These calculated values have been blurred a little, so none is exact

According to approximate HSE06, a pair made of Si replacing Hf and Ti replacing Hf in monoclinic hafnium(IV) oxide has a pair binding energy for Si(Hf)^{0} + Ti(Hf)^{0} -> (Si(Hf)–Ti(Hf))^{0} (positive means attraction) of 0.4 eV.

At the approximate HSE06 level, a pair made of La replacing Al and Y replacing Al in α-aluminum(III) oxide shows a pair binding energy for neutral pair from neutral constituents (positive means attraction) of 0.01 eV.

According to approximate r2SCAN, interstitial Ar diffusion in monoclinic zirconium(IV) oxide in P2_1/c (q=0) has a migration barrier in the (1 0 0) plane of 2.14 eV.

According to approximate HSE06, C on N's site next to Sc on Ga's site in wurtzite GaN in P63mc has a pair binding energy for C(N)^{-1} + Sc(Ga)^{0} -> (C(N)–Sc(Ga))^{-1} (positive means attraction) of -1.07 eV.

According to approximate HSE06, a pair made of B replacing Al and the N self-interstitial in w-aluminium nitride has a pair binding energy for B(Al)^{0} + N(i)^{+1} -> (B(Al)–N(i))^{+1} (positive means attraction) of 1.64 eV.